{"formula": "PdGeS3", "sg": "No. 12", "case": "substitutional Ir impurity at the Ge site", "xc": "ML-r2SCAN+rVV10 with HSE06 band edges", "remark": "further charges may be stable", "transition level above valence band (0/-1) [eV]": 1.50}
{"formula": "Ti2TaW (110) surface", "sg": "No. 225", "xc": "ML-DFT-r2SCAN", "work function [eV]": 4.55}